Wherever a method is named below, the value is a machine-learned estimate of what it would give, not a calculation or measurement. Some random noise has been added.

We report the ML-r²SCAN segregation energy per dopant atom for the Hf_i defect placed at the ScIr2 (relaxed from COD 2310175)-on-SiGe(110) interface (remark: an idealized interface) as -2.86 eV.
For a system consisting of a single O interstitial located at the SiGe(100)/NiSi2 (fluorite type) boundary (remark: an idealized interface), the ML-r²SCAN interfacial segregation energy is about -0.3 eV.
For Zn on a host lattice site at the Si(100) face beneath a layer of Mo3Ge (A15) (remark: an idealized interface), we find the ML-r²SCAN segregation energy (energy change on moving the dopant from inside the semiconductor to its most stable interface site) to be -1.8 eV.
ML-r²SCAN puts the bulk-to-interface segregation energy for one P atom in place of a host Si atom in the interfacial region of Hf2Ga3/Si(110) (remark: an idealized interface) at -2.1 eV.
Going by ML-r²SCAN, the segregation energy (final minus initial energy as the dopant leaves the semiconductor interior for the best interface site) for an extra Ag atom between lattice sites at the buried interface of ScAl3-covered Si(110) (remark: an idealized interface) should be -1.80 eV.
For reference, the ML-r²SCAN dopant segregation energy for the EuSi2 (ThSi2 type)/Ge(110) interface with interstitial F (remark: an idealized interface) is -2.9 eV.
Entry for PtAl2 on Si(110) with the As-on-Si substitution at the interface (remark: an idealized interface): ML-r²SCAN minimum segregation energy (interface minus semiconductor interior, at the most favourable site) = -1.0 eV.
The ML-r²SCAN prediction for the interface segregation energy (lowest-energy interface site minus semiconductor bulk site) of the Y/Ge(111) interface with the C_Ge substitutional defect (remark: an idealized interface) is -0.6 eV.
